Approximate values from a learned model for materials that may not exist (not simulated directly).

We ran ML-DFT-r2SCAN on melt-quenched amorphous As56Sb16Nb9Se19 (remark: a learned potential made the glass) and found that its total dielectric constant (electronic + ionic) is 22.7.
When the (31-1) facet of In4Pr2O9 in C2/c, no. 15 is calculated with ML-DFT-r2SCAN (remark: 4f levels left out), the IP is 5.84 eV.